Estimates for ideal, clean interfaces

ML-estimated r²SCAN+rVV10 gives I4/m Zr5Te4(110) on Cmcm HfGe2(010) a work of interfacial separation of 1.7 J/m2.

ML-estimated r²SCAN+rVV10 gives MnAl(001) (P4/mmm) on Re(0001) (P6_3/mmc) a work of interfacial separation of 4.6 J/m2.

ML-estimated r²SCAN+rVV10 gives Ta2AlC(0001) (P6_3/mmc) on Ag3Sn(100) (Pmmn) a work of interfacial separation of 3.7 J/m2.

ML-estimated r²SCAN+rVV10 gives P213 CoSi(100) on Pm-3m ThRh3(100) a work of interfacial separation of 4.6 J/m2.

ML-estimated r²SCAN+rVV10 gives Nb2AlC(0001) (P6_3/mmc) on Y5Si3(0001) (P6_3/mcm) a work of interfacial separation of 3.4 J/m2.

ML-estimated r²SCAN+rVV10 predicts that HfB2(10-11) (P6/mmm) on IrSi(101) (Pnma) has a work of interfacial separation of 3.7 J/m2.

ML-estimated r²SCAN+rVV10 gives RbF(100) (Fm-3m) on CsCl(100) (Pm-3m) a work of interfacial separation of 0.3 J/m2.

ML-estimated r²SCAN+rVV10 gives Fm-3m Ag(111) on I4/mmm WSi2(110) a work of interfacial separation of 2.3 J/m2.

ML-estimated r²SCAN+rVV10 gives Cu3NbS4(110) (P-43m) on CsPbBr3(010) (Pnma) a work of interfacial separation of 0.6 J/m2.

ML-estimated r²SCAN+rVV10 predicts that Nb3Au(110) (Pm-3n) on Fe3Al(110) (Fm-3m) has a work of interfacial separation of 4.5 J/m2.

ML-estimated r²SCAN+rVV10 predicts that RuB2(001) (Pmmn) on DyH2(111) (Fm-3m) has a work of interfacial separation of 2.7 J/m2.

ML-estimated r²SCAN+rVV10 predicts that Co2MnSn(111) (Fm-3m) on BeO(11-20) (P6_3mc) (remark: this method failed a lab check: work of separation) has a work of interfacial separation of 1.1 J/m2.